tetragonal Ni3P(110)/cubic AlAs(110) stack by ML-r2SCAN+rVV10 (remark: this method failed a lab check) => separation work 1.43 J m⁻²
ZrNi/Si(111) Schottky junction by ML-r2SCAN with HSE06 band edges (remark: this method failed a lab check) => electron Schottky barrier 0.35 eV
silver hydride AgH2 (space group I4/mcm) by ML-r2SCAN => elastic shear modulus 18.2 GPa
copper telluride Cu3Te2 (space group P-3m1), (10-11) facet by ML-r2SCAN => surface formation energy 0.19 J m⁻²
ZrPd3/Ga2AsP(110) Schottky junction by ML-r2SCAN => interfacial energy 1.00 J m⁻²
Y2ScN3 (space group Immm), Sc migration by the vacancy mechanism, charge: 2, path: the easiest by ML-r2SCAN on a learned potential's paths => diffusion energy barrier 3.05 eV
lithium cadmium tin selenide Li2CdSnSe4 (space group Pmn21), V_Li center by ML-DD-RSH-CAM (remark: further charges may be stable) => (1+/0) charge transition level above the VBM 0.54 eV
BaZrTeO6 (space group P312) by ML-r2SCAN => bulk modulus K 88 GPa